Surrogate-model predictions

crystal; symmetry; system; method; remark; result
wurtzite AlN; -; Ag on Al's site next to Mg on Al's site; ML-HSE06; shallow levels aren't counted; 0/-1 ionization level above the VBM 0.87 eV
bixbyite In2O3; -; N interstitial and Zr substituting for In on neighbouring sites; ML-predicted HSE06; -; fixed-charge binding energy (q = +1) 0.41 eV
CuAu-I ordered InGaAs2; P-4m2; C_Ga-C_In pair, an ordered alloy; ML-HSE06; -; fixed-charge binding energy (q = 0) 0.17 eV
Si3N4; -; mobile interstitial O [+2], β-phase; estimated r2SCAN; -; rate-limiting migration barrier 1.37 eV
hafnon, HfSiO4; -; nearest-neighbour configuration of the La-on-Si substitution and a vacancy left by a missing Hf atom; ML-predicted HSE06; -; defect-pair binding energy for La_Si(0) + v_Hf(0) → La_Si–v_Hf(0) 3.14 eV
theta-Al2O3; C2/m; complex of F at an O site and a Sc_Al substitution; estimated HSE06; -; fixed-charge binding energy (q = -1) 0.96 eV
monoclinic HfO2; -; N at a site normally held by O adjacent to Br occupying one O site; ML-estimated HSE06; -; binding energy (positive if they attract) (Br_O(+1) + N_O(+3) → Br_O–N_O(+4)) 0.25 eV
Ga2O3; -; Nb(Ga) diffusing via V(Ga) in charge state -3, β-phase; estimated r2SCAN; -; migration barrier 2.43 eV
diamond cubic Si; -; interstitial C next to interstitial Mn; ML-estimated HSE06; -; binding energy (positive if they attract) (C_i(0) + Mn_i(+1) → C_i–Mn_i(+1)) 2.13 eV
cubic InP; F-43m; Cd substituting for In as a nearest neighbour of Mn occupying one In site; surrogate HSE06; shallow levels aren't counted; thermodynamic 0/-1 level above the valence band 0.5 eV
cubic GaAs; -; nearest-neighbor pair of a Be interstitial and S in place of one As atom; estimated HSE06; shallow levels aren't counted; +3/+1 level, VBM-referenced 0.4 eV
2H-WSe2; P63/mmc; Zn substituting for W directly beside substitutional Mg on the W site; surrogate HSE06; -; pair binding energy at total charge -2 0.66 eV
ZnO; P63mc; In hopping via vacancies, wurtzite, on Zn's site, paired with a vacancy of Zn, charge -1; surrogate r2SCAN; -; rate-limiting migration barrier 1.29 eV
Y3Al5O12; -; Br on interstitial sites in charge state -1, garnet; ML-r2SCAN; -; migration barrier 0.97 eV
tetragonal SrTiO3; -; Be interstitial paired with interstitial H; surrogate HSE06; -; binding energy (positive if they attract) (between neutral defects) -0.03 eV
TiO2; I41/amd; Pd migration by the interstitial mechanism, anatase, charge +3; estimated r2SCAN; -; rate-limiting migration barrier 1.19 eV
4H-SiC; P63mc; N on C's site next to Sb on C's site; ML-estimated HSE06; -; fixed-charge binding energy for N_C(+1) + Sb_C(+1) + e⁻ → N_C–Sb_C(+1) 0.18 eV
GaP; -; Ni(i)(+2), zinc-blende; ML-estimated r2SCAN; -; migration energy 0.81 eV
ZrO2; P42/nmc; Zr-site Nb with an adjacent Zr vacancy in charge state -3, tetragonal; surrogate r2SCAN; -; long-range migration barrier 3.31 eV
HfZrO4; Pc; substitutional Si on the Zr site and the Sr-on-Hf substitution side by side, an ordered alloy; surrogate HSE06; -; binding energy (positive if they attract) (Si_Zr(0) + Sr_Hf(0) → Si_Zr–Sr_Hf(0)) 1.54 eV
orthorhombic Si2N2O; -; Te interstitial in the +1 charge state; ML-predicted r2SCAN; -; migration barrier 0.75 eV
C; Fd-3m; interstitially diffusing Nb, q = +2, diamond-cubic; ML-estimated HSE06; -; migration energy 2.32 eV
crystalline InGaZnO4, with Ga and Zn ordered in rows; -; complex of a Ga_Zn substitution and titanium replacing an indium atom; ML-predicted HSE06; -; binding energy (attraction positive) for Ga_Zn(+1) + Ti_In(+1) → Ga_Zn–Ti_In(+2) -0.29 eV
germanium; -; Co on Ge's site next to interstitial Cu; surrogate HSE06; -; binding energy of the complex formed via Co_Ge(0) + Cu_i(+1) → Co_Ge–Cu_i(+1) 0.36 eV
wurtzite GaN; -; nearest-neighbour pair of interstitial Ni and a single Mg atom replacing Ga; estimated HSE06; shallow levels aren't counted; ε(0/-1) referenced to the valence band edge 2.46 eV
BeO; -; Ti atom at an interstitial site in charge state +1, wurtzite; ML-predicted r2SCAN; -; energy barrier for diffusion (excluding formation) 1.42 eV
cuprite Cu2O; -; vacancy on the Cu sublattice with the Br_O substitutional defect as its nearest neighbour; ML-predicted HSE06; -; pair binding energy at total charge 0 2.16 eV
α-quartz SiO2; P3221; yttrium at a silicon site paired with interstitial fluorine; estimated HSE06; -; association energy for Y_Si(0) + F_i(+1) → Y_Si–F_i(+1) 1.87 eV
fluorite CaF2; -; Ga_F-V_F complex; ML-estimated HSE06; shallow levels aren't counted; 0/-1 charge-state transition energy above the VBM 8.35 eV
Pt; -; substitutional Ag on the Pt sublattice diffusing with a Pt vacancy, fcc; ML-r2SCAN; -; energy barrier for diffusion (excluding formation) 1.43 eV
SnO2; -; H_i(-1), rutile; ML-estimated r2SCAN; -; migration barrier 0.68 eV